According to ML-BEEF-vdW, on RPBE's structures, the TiCrTc₃O₁₂(1 0 0) surface [No. 225] has an E_ads(H) from BEEF-vdW of -0.87 eV. According to ML-RPBE, the Ge₂Bi₂₅ThAsO₂₇(0 0 1) surface [No. 8] has an adsorption energy of OH calculated with the RPBE functional of -0.10 eV. According to ML-RPBE, the MnNi₂Al₅(3 0 1) surface [No. 139] has a DFT (RPBE) adsorption energy for N* of -0.41 eV. According to ML-DFT-r2SCAN, the (101) surface of SAs [Pnma] has a r²SCAN adsorption energy of O of 1.28 eV.